Estimated by a model fitted to DFT

{"compound": "germanium (Ge)", "system": "complex formed by C at a substitutional site and the Fe interstitial", "method": "ML-HSE06", "remark": "shallow levels aren't counted", "charge-state transition level (+1/0) referenced to the VBM [eV]": 0.47}
{"compound": "monoclinic hafnium(IV) oxide", "space_group": "P21/c", "system": "complex formed by Hf-site Fe and Hf-site Nb", "method": "ML-estimated HSE06", "remark": "shallow levels aren't counted", "charge-state transition level (0/-1) referenced to the VBM [eV]": 3.05}
{"compound": "aluminium nitride (AlN)", "system": "complex formed by Al-site La and Al-site Ti", "method": "ML-estimated HSE06", "remark": "shallow levels aren't counted", "charge-state transition level (+2/+1) referenced to the VBM [eV]": 0.09}
{"compound": "cadmium(II) telluride (CdTe)", "system": "complex formed by Te-site F and Cd-site Sn", "method": "estimated HSE06", "remark": "shallow levels aren't counted", "charge-state transition level (+3/+1) referenced to the VBM [eV]": 0.32}
{"compound": "β-trisilicon tetranitride", "space_group": "P63/m", "system": "complex formed by Si-site Nb and the Be interstitial", "method": "ML-predicted HSE06", "remark": "shallow levels aren't counted", "charge-state transition level (-2/-3) referenced to the VBM [eV]": 5.59}
{"compound": "cuprite red copper oxide", "system": "complex formed by O-site As and Cu-site Re", "method": "ML-estimated HSE06", "remark": "shallow levels aren't counted", "charge-state transition level (+1/0) referenced to the VBM [eV]": 1.5}
{"compound": "zinc monoxide (ZnO)", "system": "complex formed by O-site I and the Fe interstitial", "method": "ML-HSE06", "remark": "shallow levels aren't counted", "charge-state transition level (+3/+2) referenced to the VBM [eV]": 0.8}
{"compound": "monoclinic ZrO2", "space_group": "P21/c", "system": "Sc on Zr's site next to interstitial Cl", "method": "ML-estimated HSE06", "remark": "shallow levels aren't counted", "charge-state transition level (+1/0) referenced to the VBM [eV]": 0.84}
{"compound": "hexagonal lanthanum sesquioxide", "system": "complex formed by a vacant La site and the Ni interstitial", "method": "ML-estimated HSE06", "remark": "shallow levels aren't counted", "charge-state transition level (-2/-3) referenced to the VBM [eV]": 3.59}
{"compound": "rutile germanium(IV) oxide", "system": "complex formed by O-site Se and the H interstitial", "method": "surrogate HSE06", "remark": "shallow levels aren't counted", "charge-state transition level (+3/+2) referenced to the VBM [eV]": 0.48}
{"compound": "magnesium monoxide (MgO)", "system": "complex formed by Mg-site Re and the H interstitial", "method": "ML-HSE06", "remark": "shallow levels aren't counted", "charge-state transition level (+4/+3) referenced to the VBM [eV]": 1.61}
{"compound": "zinc-blende GaAs", "space_group": "F-43m", "system": "Nb on Ga's site next to Zn on Ga's site", "method": "estimated HSE06", "remark": "shallow levels aren't counted", "charge-state transition level (+1/0) referenced to the VBM [eV]": 0.67}
{"compound": "rhombohedral LaAlO3", "space_group": "R-3c", "system": "Nb on La's site next to Ni on La's site", "method": "ML-estimated HSE06", "remark": "shallow levels aren't counted", "charge-state transition level (+1/0) referenced to the VBM [eV]": 3.25}
{"compound": "α-Al2O3", "space_group": "R-3c", "system": "Be on Al's site next to Li on Al's site", "method": "ML-predicted HSE06", "remark": "shallow levels aren't counted", "charge-state transition level (+2/+1) referenced to the VBM [eV]": 0.36}
{"compound": "4H-carborundum", "system": "complex formed by C-site Pt and Si-site Sb", "method": "ML-estimated HSE06", "remark": "shallow levels aren't counted", "charge-state transition level (0/-1) referenced to the VBM [eV]": 2.42}
{"compound": "InGaZnO4", "space_group": "P2/m", "system": "Re on In's site next to Ta on Zn's site, an ordered alloy", "method": "ML-estimated HSE06", "remark": "shallow levels aren't counted", "charge-state transition level (+5/+4) referenced to the VBM [eV]": 1.38}
{"compound": "monoclinic ordered Hf0.5Zr0.5O2", "space_group": "Pc", "system": "complex formed by Zr-site La and a vacant Zr site, an ordered alloy", "method": "surrogate HSE06", "remark": "shallow levels aren't counted", "charge-state transition level (-2/-3) referenced to the VBM [eV]": 1.88}
{"compound": "α-quartz silicon(IV) oxide", "space_group": "P3221", "system": "complex formed by O-site C and the Li interstitial", "method": "estimated HSE06", "remark": "shallow levels aren't counted", "charge-state transition level (+2/+1) referenced to the VBM [eV]": 1.26}
{"compound": "β-gallium sesquioxide", "space_group": "C2/m", "system": "complex formed by Ga-site As and the Co interstitial", "method": "ML-predicted HSE06", "remark": "shallow levels aren't counted", "charge-state transition level (+2/+1) referenced to the VBM [eV]": 2.44}
{"compound": "zinc monoselenide (ZnSe)", "system": "complex formed by Se-site C and the Fe interstitial", "method": "ML-predicted HSE06", "remark": "shallow levels aren't counted", "charge-state transition level (+1/0) referenced to the VBM [eV]": 0.34}
{"compound": "gallium mononitride (GaN)", "system": "complex formed by Ga-site Li and Ga-site Y", "method": "surrogate HSE06", "remark": "shallow levels aren't counted", "charge-state transition level (+1/0) referenced to the VBM [eV]": 0.11}
{"compound": "antiferrodistortive strontium titanium trioxide", "system": "complex formed by Ti-site Ba and Ti-site Li", "method": "surrogate HSE06", "remark": "shallow levels aren't counted", "charge-state transition level (0/-1) referenced to the VBM [eV]": 0.52}
{"compound": "ceria (CeO2)", "space_group": "Fm-3m", "system": "Fe on Ce's site next to Si on Ce's site", "method": "ML-predicted HSE06", "remark": "shallow levels aren't counted", "charge-state transition level (+2/+1) referenced to the VBM [eV]": 0.77}
{"compound": "zinc blende ZnS", "system": "complex formed by S-site N and the Ni interstitial", "method": "ML-predicted HSE06", "remark": "shallow levels aren't counted", "charge-state transition level (0/-1) referenced to the VBM [eV]": 2.01}